Surrogate-model predictions

| Formula | Symmetry | System | Theory | Complex binding energy ($\mathrm{P_{Hf}}^{+}$ + $\mathrm{Re_{Hf}}^{3+}$ -> ($\mathrm{P_{Hf}}$-$\mathrm{Re_{Hf}}$)$^{4+}$, > 0 is attractive) [eV] |
|---|---|---|---|---|
| monoclinic HfO$_{2}$ | No. 14 | P-on-Hf substitution complexed with a Re-on-Hf substitution ($\mathrm{P_{Hf}}$–$\mathrm{Re_{Hf}}$) | ML-predicted HSE | 0.22 |